Estimates for ideal, clean interfaces

I4/mmm TiAl3(112) on P6/mmm YCu5(10-10) / ML-predicted r2SCAN+rVV10 / ideal work of separation (W$_{sep}$): 2.73 J/m2